Machine-learning estimates, not calculations

With ML-predicted r2SCAN+rVV10, we obtain for chalcopyrite-type CuPN2 (100) covered by hexagonal TaS2 (0001) (remark: this method failed a lab check: work of separation) a work of separation of 0.74 J/m².
Calculations on I4/mmm WSi2(110) on R-3m KErS2(10-14) with ML-predicted r2SCAN+rVV10 (remark: this method failed a lab check: work of separation) yield a work of separation of 1.06 J/m².
Calculations on orthorhombic BaAg2 (011) covered by hexagonal Tm (10-10) with ML-predicted r2SCAN+rVV10 yield a work of separation of 1.51 J/m².
Calculations on cubic BAs (110) covered by scheelite CaWO4 (101) with ML-predicted r2SCAN+rVV10 yield a work of separation of 0.4 J/m².
Calculations on hexagonal Co (10-11) covered by bcc Na (100) with ML-predicted r2SCAN+rVV10 yield a work of separation of 1.45 J/m².
Calculations on hexagonal WS2 (0001) covered by tetragonal WB (112) with ML-predicted r2SCAN+rVV10 (remark: this method failed a lab check: work of separation) yield a work of separation of 0.53 J/m².
Calculations on P63/mcm Zr5Si3(10-10) on R32 Ni3S2(10-11) with ML-predicted r2SCAN+rVV10 yield a work of separation of 3.31 J/m².
With ML-predicted r2SCAN+rVV10, we obtain for I4/mmm TiH2(101) on R-3m RbHoS2(0001) (remark: this method failed a lab check: work of separation) a work of separation of 0.21 J/m².